Surrogate-model predictions

surrogate r2SCAN+rVV10 gives P63/mmc Ti2GaC(0001) on a R-3c LaAlO3(10-11) substrate (remark: this method failed a lab check: work of separation) a work of separation of 2.26 J/m². surrogate r2SCAN+rVV10 predicts that Fm-3m LiF(100) on P42/ncm AuBr(001) has a work of separation of 0.19 J/m².